Estimated by a model fitted to DFT

ML-estimated r2SCAN+rVV10 predicts that P6/mmm NbB2(0001) on Pm-3m TbHg(110) has a work of interfacial separation of 3.5 J m⁻².

ML-estimated r2SCAN+rVV10 predicts that the CoGe2(110) [Cmce]/Y2C(10-14) [R-3m] interface has a work of interfacial separation of 2.59 J m⁻².

ML-estimated r2SCAN+rVV10 gives La(111) on PbWO4(001) (scheelite structure) (remark: this method failed a lab check: a work of adhesion's change between two substrates) a work of separation (WoS) of 1.41 J m⁻².

ML-estimated r2SCAN+rVV10 predicts that the NbAu2(11-20) [P6/mmm]/SrO(100) [Fm-3m] interface (remark: this method failed a lab check: work of separation) has a work of interfacial separation of 1.36 J m⁻².